ML-r²SCAN+U gives CoFe3Sb3SnO12 (P6_3mc) a formation energy of -1.6 eV per atom.